Estimated by a model fitted to DFT

Within estimated HSE06, the nearest-neighbour pair of the Si monovacancy and Co at a site normally held by Si in 3C-SiC in F-43m (remark: shallow levels aren't counted) is found to have a E(-1/-2) − E_VBM of 1.94 eV.
Within estimated HSE06, interstitial Li in the first coordination shell of one Li atom in an interstitial position in monoclinic HfO2 (remark: shallow levels aren't counted) is found to have a E(+2/0) − E_VBM of 4.99 eV.
The Cd-on-Al substitution directly beside Sc on the Al sublattice in α-Al2O3 in R-3c was studied in ML-estimated HSE06, where its binding energy, neutral complex from neutral partners equals 0.22 eV.